ML-r²SCAN+U gives CaCr3P2Au2O15 [P-1, #2] (300 K) a lattice thermal conductivity (c) of 2.81 W/(m K).

ML-r²SCAN+rVV10 predicts that BaY2O4 [C2/m] (at 300 K) has a lattice thermal conductivity (c) of 4.3 W/(m K).

ML-r²SCAN+U predicts that LiCuPdO4 [Imma, #74] (300 K) has a lattice thermal conductivity (c) of 20.0 W/(m K).

ML-r²SCAN+rVV10 gives SrGaS3 [Cmmm, #65] (300 K) a lattice thermal conductivity (c) of 2.07 W/(m K).

ML-r²SCAN gives Sr2InO3Br [P4/nmm, #129] (300 K) a lattice thermal conductivity (c) of 0.69 W/(m K).

ML-r²SCAN+U predicts that Ba2Li2Mn4O11 [Cmmm, #65] (300 K) has a lattice thermal conductivity (c) of 7.3 W/(m K).

ML-r²SCAN predicts that manganese(II) orthogermanate [P-1, #2] (300 K) has a lattice thermal conductivity (c) of 4.9 W/(m K).

ML-r²SCAN+rVV10 gives HgInGaTeS3 [P1, #1] (300 K) a lattice thermal conductivity (c) of 1.40 W/(m K).

ML-r²SCAN+rVV10 gives Li5AlTe4 [P21/m, #11] (300 K) a lattice thermal conductivity (c) of 0.87 W/(m K).

ML-r²SCAN gives Nd2ReO5 [P4/n] (at 300 K) a lattice thermal conductivity (c) of 4.7 W/(m K).

ML-r²SCAN+rVV10 gives CsSmGeSe4 [P212121, #19] (300 K) a lattice thermal conductivity (c) of 0.42 W/(m K).

ML-r²SCAN+rVV10 predicts that Cs4ZnAs2 [R-3m, #166] (300 K) has a lattice thermal conductivity (c) of 0.53 W/(m K).

ML-r²SCAN predicts that KDyO2 [R-3m] (at 300 K) has a lattice thermal conductivity (c) of 4.2 W/(m K).

ML-r²SCAN gives Ba3Al2N4 [C2/c, #15] (300 K) a lattice thermal conductivity (c) of 2.34 W/(m K).

ML-r²SCAN+rVV10 gives BaSrAg2P2 [P-3m1, #164] (300 K) a lattice thermal conductivity (c) of 2.76 W/(m K).

ML-r²SCAN gives Gd2AgPSeO7 [C2221, #20] (300 K) a lattice thermal conductivity (c) of 1.19 W/(m K).

ML-r²SCAN+U gives Ba2La2Mn4O11 [Cmmm, #65] (300 K) a lattice thermal conductivity (c) of 4.7 W/(m K).

ML-r²SCAN gives CsAlGeO4 [Pna21, #33] (300 K) a lattice thermal conductivity (c) of 1.44 W/(m K).

ML-r²SCAN+U predicts that Pb2VO(SeO3)3 [P21/c, #14] (300 K) has a lattice thermal conductivity (c) of 0.96 W/(m K).

ML-r²SCAN predicts that K2Si7As6 [Amm2, #38] (300 K) has a lattice thermal conductivity (c) of 1.19 W/(m K).

ML-r²SCAN gives LiRhO2 [R-3m, #166] (300 K) a lattice thermal conductivity (c) of 2.91 W/(m K).

ML-r²SCAN predicts that CaTi4V4P2O24 [P-1, #2] (300 K) has a lattice thermal conductivity (c) of 1.69 W/(m K).

ML-r²SCAN gives Ba4Ti4AlB7O24 [C2, #5] (300 K) a lattice thermal conductivity (c) of 2.62 W/(m K).

ML-r²SCAN predicts that LiCdZnInTe4 [I-4, #82] (300 K) has a lattice thermal conductivity (c) of 4.4 W/(m K).